Machine-learning estimates, not calculations

surrogate r2SCAN+rVV10 predicts that fcc Ni(100) on top of tetragonal TiSb₂(110) has a work of separation of 3.4 J/m².